Output of a DFT surrogate (not first-principles results)

Formula  Symmetry  Case  Method  Remark  Result
lutetium magnesium nickel oxide (LuMg₂Ni₉O₁₈)  No. 160  evaluated at temperature T = 300 K  ML-r2SCAN+U  -  lattice contribution to thermal conductivity in the isotopically pure limit 11 W/mK
amorphous Fe-Ni-Co-B (24 at.% Ni, 19 at.% Co and 16 at.% B, balance Fe)  -  -  ML-r2SCAN meta-GGA  a learned potential made the glass  formation energy E_f 0.0 eV per atom
bismuth vanadium oxide (Bi₂₄V₂O₄₁)  No. 16  point defect Sb_V  an ML model of the study of a defect (r2SCAN, against HSE06's band edges)  further charges may be stable  E_form (mid-gap Fermi level, growth conditions favoring the defect) 0.6 eV
Y₂CuGa₂ intermetallic  No. 12  neutral point defect V_Y, Y-rich growth conditions  ML-r2SCAN meta-GGA  -  energy of formation 3.3 eV
titanium chromium manganese carbide (TiCrMnC)  No. 129  (110) surface plane  ML-DFT (PBEsol)  -  WF 4.5 eV
Mg2ScCoSn2O9  I-4  -  ML-r2SCAN meta-GGA  -  modulus of rigidity (G) 66 GPa
amorphous Fe61Ge23B16 oxynitride with 44% N  -  -  ML-r2SCAN with HSE06's shift  a learned potential made the glass; this method failed a lab check  estimated optical band gap Eg from the Tauc plot 3.2 eV
Ta₆NbW₂ intermetallic  No. 12  -  ML-r2SCAN meta-GGA  -  modulus of rigidity (G) 68 GPa